Estimated by a model fitted to DFT

film of V3B2(100) [P4/mbm] on MnPt(101) [P4/mmm]; surrogate r²SCAN+rVV10; ideal work of separation: 4.2 J m-2
TiAl(101) bonded to RuO2(110); surrogate r²SCAN+rVV10 (remark: this method has passed no lab check, and failed one on pairs that react); ideal work of separation: 4.6 J m-2
film of Ir2Si(001) [Pnma] on Ta2AlC(0001) [P63/mmc]; surrogate r²SCAN+rVV10; ideal work of separation: 5.6 J m-2
film of V2O5(001) [P21/m] on BaCO3(001) [Pnma]; surrogate r²SCAN+rVV10; ideal work of separation: 0.3 J m-2
film of Cr5B3(001) [I4/mcm] on Sr2TiO4(001) [I4/mmm]; surrogate r²SCAN+rVV10 (remark: this method failed a lab check: work of separation); ideal work of separation: 1.7 J m-2
Cc Cu2GeS3(010) on P-3m1 CaI2(0001); surrogate r²SCAN+rVV10; ideal work of separation: 0.2 J m-2
film of Cd(10-10) [P63/mmc] on Nb3Te4(10-10) [P63/m]; surrogate r²SCAN+rVV10; ideal work of separation: 1 J m-2
Al3Sc(111) bonded to LaScO3(001); surrogate r²SCAN+rVV10 (remark: this method failed a lab check: a work of adhesion's change between two substrates); ideal work of separation: 1.4 J m-2
film of CoSi2(111) [Fm-3m] on ZnS(10-10) [P63mc] [4H polytype]; surrogate r²SCAN+rVV10 (remark: this method failed a lab check: work of separation); ideal work of separation: 1.1 J m-2
film of Al(110) [Fm-3m] on In6S7(100) [P21/m]; surrogate r²SCAN+rVV10 (remark: this method failed a lab check: work of separation); ideal work of separation: 1.3 J m-2
film of BaMoO3(100) [Pm-3m] on Mo3Si(110) [Pm-3n]; surrogate r²SCAN+rVV10; ideal work of separation: 3.5 J m-2
film of Ag(111) [Fm-3m] on YH2(111) [Fm-3m]; surrogate r²SCAN+rVV10; ideal work of separation: 1.6 J m-2
film of Sr2TiO4(001) [I4/mmm] on GaAs(100) [F-43m]; surrogate r²SCAN+rVV10; ideal work of separation: 1.2 J m-2
film of PtSi(011) [Pnma] on CdAs2(110) [I4122]; surrogate r²SCAN+rVV10 (remark: this method failed a lab check: work of separation); ideal work of separation: 1.2 J m-2
P4/mmm Ba2Nb5O9(001) on Pm-3m LaPd3(111); surrogate r²SCAN+rVV10; ideal work of separation: 1.5 J m-2
film of AuZn(100) [Pm-3m] on NdSb(100) [Fm-3m]; surrogate r²SCAN+rVV10; ideal work of separation: 1.7 J m-2
P6/mmm SrPd5(10-10) on Cmcm Nb2B3(010); surrogate r²SCAN+rVV10; ideal work of separation: 4.5 J m-2
film of Zr3Ge(100) [P42/n] on ZrW2(100) [Fd-3m]; surrogate r²SCAN+rVV10; ideal work of separation: 4.7 J m-2
P63/mmc C(0001) on I-42d CuGaS2(101); surrogate r²SCAN+rVV10 (remark: this method failed a lab check: work of separation); ideal work of separation: 0.3 J m-2
film of Nb(110) [Im-3m] on TbMg(100) [Pm-3m]; surrogate r²SCAN+rVV10; ideal work of separation: 2.9 J m-2
I4/mmm Pt2Si(100) on R-3m MoB2(10-14); surrogate r²SCAN+rVV10; ideal work of separation: 3.3 J m-2
film of Ag3Sn(100) [Pmmn] on B6P(01-12) [R-3m]; surrogate r²SCAN+rVV10 (remark: this method failed a lab check: work of separation); ideal work of separation: 2.1 J m-2
film of Nb2GaC(0001) [P63/mmc] on NdN(100) [Fm-3m]; surrogate r²SCAN+rVV10 (remark: this method failed a lab check: work of separation); ideal work of separation: 2.5 J m-2
film of Co(10-11) [P63/mmc] on Sc2Si2O7(110) [C2/m]; surrogate r²SCAN+rVV10 (remark: this method failed a lab check: work of separation); ideal work of separation: 1 J m-2